Properties predicted by machine learning (not simulated directly).

[ML-r2SCAN] triclinic Sc14Cu7IrRh (space group P1, #1): largest spin moment within a sphere = 0.19 μB
[ML-r2SCAN+U+rVV10] hexagonal FrMnI3 (space group P63/mmc, #194): largest spin moment within a sphere = 4.58 μB
[ML-r2SCAN] orthorhombic Hf2Co2Sn (space group Cmmm, #65): largest spin moment within a sphere = 1.06 μB
[ML-r2SCAN+U] tetragonal In2Co5Rh3F25 (space group I4/mmm, #139): largest spin moment within a sphere = 2.67 μB
[ML-r2SCAN] tetragonal sodium perruthenate (NaRuO4) (space group I41/a, #88): largest spin moment within a sphere = 0.33 μB
[ML-r2SCAN+U] orthorhombic Sr2FeMnO5 (space group Cmc21, #36): largest spin moment within a sphere = 3.64 μB
[ML-r2SCAN+rVV10] tetragonal Hf3Th2Zr2Cr3S20 (space group I4/mmm, #139): largest spin moment within a sphere = 2.37 μB
[ML-r2SCAN] orthorhombic Cr3Rh (space group Pmmn, #59): largest spin moment within a sphere = 2.76 μB